Values estimated by a neural network for real and hypothetical materials (not calculations).

According to an ML model of the study of adsorption in HSE06 (starting from r2SCAN's structures), the (11-21) surface of LaZn2Al3 [P6/mmm] has a COOH adsorption energy (HSE06) of -1.4 eV.